Estimates, from a fitted model

# ML-estimated formation enthalpy [eV/atom]; ML-estimated thermal conductivity [W/(cm K)]; ML-estimated volume per atom V₀ [Å³]
K2NiAgSn2O6: -1.60 0.0219 15.53
Li3GaP2: -0.74 0.061 16.35
ZrAl0.52Zn2.48: -0.44 0.312 16.60
LiCd3: -0.19 0.89 19.71
HfAg8S6: -0.43 0.00298 19.92
Sc2TeO6: -2.78 0.132 11.59
Ni2SbBr9: -0.61 0.0087 29.1
CoGaO3: -1.77 0.092 9.30
Rb2PdHg3I12: -0.61 0.00329 40.8
TmTb: -0.08 0.094 30.7
P63/mmc Ru7Hf3: -0.40 0.112 15.71
Ho2Bi3H15: -0.07 0.0198 12.15
CrGe5Mn2: -0.10 0.074 14.76
TlRbTe2: -0.62 0.0054 37.1
Dy2BiSe2F5: -2.96 0.0130 18.09
Mn2V2O9: -2.14 0.053 12.20
Ni3SO6: -1.41 0.054 10.57
Ga3Ni: -0.31 0.317 15.43